These calculated values have been blurred a little, so none is exact

Formula & Space group & System & Method & Remark & Result \\
\hline
alpha-Al2O3 & R-3c & C on O's site next to F on O's site & approximate HSE06 & - & binding energy (positive means attraction) for (C$_\text{O}$–F$_\text{O}$)[-3] from C$_\text{O}$[-2] + F$_\text{O}$[-1] 1.22 eV \\
cubic GaP & - & zinc–silicon defect pair (ZnGa–SiGa) & approximate HSE06 & - & binding energy (positive means attraction) for (Si$_\text{Ga}$–Zn$_\text{Ga}$)[0] from Si$_\text{Ga}$[+1] + Zn$_\text{Ga}$[-1] -0.05 eV \\
ordered Hf$_{0.5}$Zr$_{0.5}$O$_2$ & Pc, no. 7 & nitrogen–nitrogen defect pair (NO–NO), chemically ordered alloy & approximate HSE06 & - & binding energy (positive means attraction) for (N$_\text{O}$–N$_\text{O}$)[-2] from N$_\text{O}$[-1] + N$_\text{O}$[-1] -0.21 eV \\
m-HfO$_2$ & - & tungsten–strontium defect pair (WHf–SrHf) & approximate HSE06 & the host may rearrange around Sr_Hf–W_Hf(+2); the host may rearrange around Sr_Hf(+2) & binding energy (positive means attraction) for Fermi level at the host's own trapped hole's level -0.4 eV \\